Estimates, from a fitted model

We take the ML-estimated volume per atom of BrH₆Sb to be 16.7 Å³.